Estimates for ideal, clean interfaces

{"compound": "tetragonal MnIr (101)/orthorhombic PtGe2 (110) stack", "method": "surrogate r2SCAN+rVV10", "work of separation W_sep [J/m2]": 2.73}
{"compound": "P63/mmc Sr(0001) on Pmmn Cu3Al(001)", "method": "surrogate r2SCAN+rVV10", "work of separation W_sep [J/m2]": 1.96}
{"compound": "cubic CuCl (110)/tetragonal Cu2HgGeS4 (110) stack", "method": "surrogate r2SCAN+rVV10", "work of separation W_sep [J/m2]": 0.64}
{"compound": "cubic HoRh (100)/monoclinic NbSb2 (10-1) stack", "method": "surrogate r2SCAN+rVV10", "work of separation W_sep [J/m2]": 2.72}
{"compound": "tetragonal MoSi2 (101)/tetragonal MnO2 (100) stack", "method": "surrogate r2SCAN+rVV10", "remark": "this method failed a lab check: work of separation", "work of separation W_sep [J/m2]": 2.45}
{"compound": "cubic LiZn (111)/tetragonal Dy2O2Te (103) stack", "method": "surrogate r2SCAN+rVV10", "remark": "this method failed a lab check: work of separation", "work of separation W_sep [J/m2]": 0.96}
{"compound": "tetragonal Sn (110)/orthorhombic SrN6 (011) stack", "method": "surrogate r2SCAN+rVV10", "remark": "this method failed a lab check: work of separation", "work of separation W_sep [J/m2]": 0.3}
{"compound": "tetragonal HfSiO4 (110)/trigonal Se (10-10) stack", "method": "surrogate r2SCAN+rVV10", "work of separation W_sep [J/m2]": 0.27}
{"compound": "tetragonal BiOF (001)/cubic LaN (100) stack", "method": "surrogate r2SCAN+rVV10", "work of separation W_sep [J/m2]": 1.21}
{"compound": "Pt3Sn (111)/CaMoO4 (001) (scheelite structure)", "method": "surrogate r2SCAN+rVV10", "remark": "this method failed a lab check: a work of adhesion's change between two substrates", "work of separation W_sep [J/m2]": 0.56}
{"compound": "monoclinic Nb2Se3 (10-1)/cubic OsSi (100) stack", "method": "surrogate r2SCAN+rVV10", "remark": "this method failed a lab check: work of separation", "work of separation W_sep [J/m2]": 1.58}
{"compound": "tetragonal InGaP2 (100) [zincblende (110)]/orthorhombic NdRhO3 (001) stack", "method": "surrogate r2SCAN+rVV10", "work of separation W_sep [J/m2]": 1.84}